Estimated by a model fitted to DFT

Li(110) deposited on BiInO3(100); ML-r2SCAN+rVV10 (remark: this method failed a lab check: work of separation); work of separation 2.4 J/m²
Fd-3m PrPt2(100) on Fd-3m MgAl2O4(100); ML-r2SCAN+rVV10 (remark: this method failed a lab check: work of separation); work of separation 2.9 J/m²
Mo2B(101) deposited on Co2B(110); ML-r2SCAN+rVV10; work of separation 5.3 J/m²
Gd3BiO3(100) deposited on CaHCl(001); ML-r2SCAN+rVV10; work of separation 0.5 J/m²